{"formula": "ZnCu4Sc5", "sg": "P4_2/mcm, No. 132", "xc": "ML-r2SCAN", "color coordinate L*": 69}
{"formula": "Ba2RhPt3Sb4", "sg": "P-4m2", "xc": "ML-r2SCAN", "color coordinate L*": 72}
{"formula": "AlMoCo2", "sg": "P4/mmm, No. 123", "xc": "ML-r2SCAN", "color coordinate L*": 79}
{"formula": "Y2FZn16", "sg": "R3m, No. 160", "xc": "ML-r2SCAN", "color coordinate L*": 81}